Q: What does ML-r2SCAN, from the Fermi surface give for the praseodymium nickel rhodium germanide Pr2Ni3RhGe4 (space group P-4m2, No. 115)?
A: The average plasma frequency is 4.06 eV.

Q: What does ML-r2SCAN+rVV10 give for the (101) face of Nb-W compound NbW7 (space group P4/mmm, No. 123)?
A: The workfunction is 4.10 eV.

Q: What does ML-r2SCAN give for amorphous Sc48La43Si9 oxide (remark: a learned potential made the glass)?
A: The ΔE_form is -3.47 eV per atom.

Q: What does ML-r2SCAN+rVV10 give for AgInS2(110) on top of Cu2SnS3(010), lattice match 2 (remark: this method failed a lab check)?
A: The work of separation is 1.14 J m⁻².

Task: estimate the ML-r2SCAN+rVV10 result for the (01-15) face of strontium bismuth selenide SrBi2Se4 (space group R-3m, No. 166).
Answer: specific surface energy 0.49 J m⁻²

Q: What does ML-r2SCAN+U give for GdSbGe2O7 (space group Cmme)?
A: The modulus of elasticity in shear is 56 GPa.

Task: estimate the ML-r2SCAN on a learned potential's paths result for O migration by the interstitial mechanism in Nb3O4 (space group P63/m) (path: the easiest).
Answer: migration energy barrier 1.06 eV

Task: estimate the ML-HSE06 result for C16H11CdIN2O (space group P-1).
Answer: ε∞ 3.39

Task: estimate the ML-r2SCAN with HSE06 band edges result for the TiCr2/ZnSe(001) interface (remark: this method failed a lab check).
Answer: φBn 1.08 eV

Q: What does ML-r2SCAN+rVV10 give for amorphous zinc hafnium gallium silicon oxide (Zn0.33Hf0.28Ga0.22Si0.17O1.56) (remark: a learned potential made the glass)?
A: The Young modulus is 104 GPa.

Q: What does ML-r2SCAN give for La3MgTi5GaCo6 (space group Immm)?
A: The ħω_p is 2.22 eV.

Q: What does ML-r2SCAN+rVV10 with HSE06 band edges give for TiN(100) on a MgAl2O4(110) substrate (remark: this method failed a lab check)?
A: The φBn is 2.64 eV.

Q: What does ML-r2SCAN give for LaZnIO6 (space group P312)?
A: The ΔHf is -1.67 eV per atom.

Task: estimate the ML-r2SCAN result for the Zr-Cu-Au-Sc compound Zr3Cu2AuSc3 (space group P-62m, No. 189).
Answer: ħω_p 2.37 eV

Q: What does ML-r2SCAN give for the (001) face of Hf2Cu2Ge3Pt8Rh12 (space group Pmm2, No. 25)?
A: The specific surface energy is 1.68 J m⁻².

Task: estimate the ML-r2SCAN+rVV10 result for the (120) face of platinum selenide PtSe (space group P4_2/m, No. 84).
Answer: specific surface energy 1.14 J m⁻²

Q: What does ML-r2SCAN give for a dilute Mn solute in Au (space group I4/mmm)?
A: The impurity solution energy relative to its pure element is -0.91 eV.

Task: estimate the ML-r2SCAN result for the Tc-Fe-Rh compound Tc5FeRh2 (space group R-3m, No. 166).
Answer: ħω_p 4.46 eV

Q: What does ML-r2SCAN give for the (110) face of Ti2GeO6 (space group I4_1/amd, No. 141) (from the bulk band edges)?
A: The valence band maximum below the vacuum level is 7.87 eV.

Q: What does ML-r2SCAN+rVV10 with HSE06 band edges give for the rhombohedral LaAlO3(11-20)/c-BN(110) interface?
A: The valence band discontinuity ΔEv (positive if higher in LaAlO3) is -1.89 eV.

Q: What does ML-r2SCAN give for Sr3YMg4 (space group P4/mmm)?
A: The predicted band gap Eg is 0.00 eV.

Task: estimate the ML-r2SCAN result for dilute-limit Al incorporation in In (space group I4/mmm, No. 139).
Answer: impurity solution energy relative to its pure element 0.55 eV

Q: What does ML-r2SCAN with HSE06 band edges give for a P atom occupying a Si lattice site (PSi) in iron titanium silicide Fe2TiSi (space group Fm-3m, No. 225) (remark: further charges may be stable)?
A: The donor level (+/0) above Ev is 1.80 eV.

Q: What does ML-r2SCAN+rVV10 give for the thallium lead chloride Tl6PbCl8 (space group R-3, No. 148)?
A: The me* is 1.03 mₑ.